the interface between Os (0001) and YAlO3 (100) was studied in ML-r2SCAN+rVV10 with HSE06 band edges, where its Schottky barrier Φn equals 3.53 eV.